{"formula": "RuCu3Zn11Al12La7", "sg": "No. 10", "xc": "ML-DFT-r2SCAN", "vibrational free energy (50 K) [meV/atom]": 30.0}
{"formula": "NbHf2As", "sg": "No. 63", "xc": "ML-DFT-r2SCAN", "mean interband ε2 from 800 to 2500 nm": 35.7}
{"formula": "Pd2CuAl2Mg10", "sg": "No. 129", "xc": "ML-DFT-r2SCAN", "universal anisotropy index": 0.94}
{"formula": "RbFe8(NH)(NH2)3F20", "sg": "Pm", "xc": "ML-DFT-r2SCAN", "cohesive energy [eV/atom]": 4.19}
{"formula": "Cmcm TiSi2(010) on R-3 MgTiO3(01-12)", "xc": "ML-r2SCAN+rVV10 with HSE06 band edges", "remark": "this method failed a lab check", "hole barrier [eV]": 4.37}
{"formula": "NiTm2KO4", "sg": "No. 12", "xc": "ML-r2SCAN+U", "remark": "4f moments left out", "lead of parallel spins over the best other order [meV per magnetic atom]": -2}
{"formula": "LiInGeO4", "sg": "Pnma", "xc": "ML-DFT-r2SCAN", "vibrational free energy (200 K) [meV/atom]": 58.3}
{"formula": "GaYSr2S5", "sg": "No. 31", "xc": "ML-DFT-r2SCAN", "electron polaron binding [meV]": 57}
{"formula": "film of BaTe(100) on La3TaO7(100), fit 2", "xc": "ML-r2SCAN+rVV10 with HSE06 band edges", "conduction offset (film less substrate) [eV]": -0.81}
{"formula": "Rh2V4CN", "sg": "No. 164", "xc": "ML-DFT-r2SCAN", "longitudinal sound speed [km/s]": 7.39}
{"formula": "MgSr2H6", "sg": "No. 164", "case": "at a temperature of 300 K", "xc": "ML-DFT-r2SCAN", "heat capacity weighted anharmonic linewidth percent of frequency": 3.03}
{"formula": "CaAgP3S9", "sg": "P-1", "xc": "ML-DFT-r2SCAN", "r2SCAN gap without the coupling [eV]": 2.24}
{"formula": "BiAg3Cu3N", "sg": "No. 1", "xc": "ML-DFT-r2SCAN", "net magnetic moment [μB/atom]": 0.000}
{"formula": "Bi2CdPdO6", "sg": "R3", "xc": "ML-DFT-r2SCAN", "refractive index": 2.84}
{"formula": "Ti2NbV2B6", "sg": "Cmmm", "xc": "ML-DFT-r2SCAN", "transverse sound speed [km/s]": 6.42}
{"formula": "Pb3In4I12", "sg": "No. 173", "xc": "ML-r2SCAN and r2SCAN+rVV10", "ionic permittivity": 14.9}
{"formula": "Er6Si2Ge4O21", "sg": "No. 146", "xc": "ML-DFT-r2SCAN", "electron Frohlich coupling": 2.41}
{"formula": "Ca5As3O12Br", "sg": "No. 176", "xc": "ML-DFT-r2SCAN", "strongest infrared line's intensity [km/mol]": 2938}
{"formula": "Ag6GaP3S3", "sg": "No. 9", "xc": "ML-r2SCAN shifted to the HSE06 gap with spin–orbit coupling", "refractive index at 589 nm": 3.63}
{"formula": "K(110) on top of wurtzite-type GaN(11−20)", "xc": "ML-r2SCAN+rVV10", "remark": "this method failed a lab check", "work of adhesion (at most twice the metal's surface energy) [J/m²]": 0.258}
{"formula": "BiInCu4", "sg": "No. 15", "xc": "ML-DFT-r2SCAN", "unscreened plasma energy of free electrons [eV]": 5.13}
{"formula": "V3(P2S6)2", "sg": "C2", "xc": "ML-r2SCAN+rVV10", "cohesive energy [eV/atom]": 4.10}
{"formula": "Co2YSr2F11", "sg": "No. 14", "xc": "ML-r2SCAN+U shifted to the HSE06 gap", "direct absorption at 589 nm [per μm]": 0.0}
{"formula": "Zn5Ti2Ca", "sg": "No. 71", "xc": "ML-DFT-r2SCAN", "resistivity times mean free path [×10⁻¹⁶ Ω m²]": 22.1}
{"formula": "mottramite (lead copper vanadate hydroxide)", "xc": "ML-r2SCAN+U", "distance to the next conduction band of its spin [eV]": 0.00}
{"formula": "ordered Mg0.75Zn0.25GaAsTe", "sg": "No. 17", "xc": "ML-DFT-r2SCAN", "estimated least direct gap [eV]": 1.37}
{"formula": "VO6", "sg": "No. 62", "xc": "ML-r2SCAN+rVV10 shifted to the HSE06 gap", "refractive index at 589 nm": 2.09}
{"formula": "Sr2Hf2O5", "sg": "Pbam", "xc": "ML-r2SCAN+U", "density [g/cm³]": 7.65}
{"formula": "Ca3K4I10", "sg": "No. 139", "xc": "ML-r2SCAN+rVV10", "estimated least direct gap [eV]": 4.27}
{"formula": "HoCsGeSe4", "sg": "No. 19", "xc": "ML-r2SCAN+rVV10", "mean sound speed [km/s]": 1.76}
{"formula": "Ni5O6", "sg": "No. 163", "xc": "ML-DFT-r2SCAN", "Debye temperature [K]": 597}
{"formula": "La5YMg12Zn3In5", "sg": "P3", "xc": "ML-DFT-r2SCAN", "sunlight absorbed by an opaque piece [%]": 36.0}